# Properties predicted by machine learning for possibly hypothetical materials (not first-principles results)

Task: estimate the ML-r²SCAN+D4 result for Lu₂SnI₂ (C2/m).
Answer: modulus of elasticity in tension 35 GPa

Task: estimate the ML-r2SCAN result for BaPd2Bi (Pmmn).
Answer: modulus of elasticity in tension 41 GPa

Task: estimate the ML-r2SCAN result for TlPd₂Cu (C2/m).
Answer: modulus of elasticity in tension 91 GPa

Task: estimate the ML-r2SCAN result for Ba₃Sr₃Sb₂As₂ (P2₁/c).
Answer: modulus of elasticity in tension 41 GPa

Task: estimate the ML-r2SCAN result for Ca₃Mg₁₀Zn₅Se₁₈ (P321).
Answer: modulus of elasticity in tension 64 GPa

Q: What does ML-r²SCAN+rVV10 give for RbHgAuS₂ (Cmme)?
A: The modulus of elasticity in tension is 26 GPa.

Task: estimate the ML-r2SCAN result for Ra₄BeO₅ (P2₁).
Answer: modulus of elasticity in tension 65 GPa

Q: What does ML-r²SCAN+rVV10 give for Na₃Ta₁₆Ge₂ (Cmmm)?
A: The modulus of elasticity in tension is 97 GPa.

Q: What does ML-r2SCAN give for Cu₂₇Hg₂Sn₂₄Sb₄ (C2/m)?
A: The modulus of elasticity in tension is 88 GPa.

Task: estimate the ML-r2SCAN result for Mg₃Si₂B₄Pt₉ (P6/mmm).
Answer: modulus of elasticity in tension 178 GPa

Q: What does ML-r2SCAN give for Ti₂WN (R3̄m)?
A: The modulus of elasticity in tension is 268 GPa.

Q: What does ML-r2SCAN give for Ni₅CoAl₆ (I4̄2d)?
A: The modulus of elasticity in tension is 232 GPa.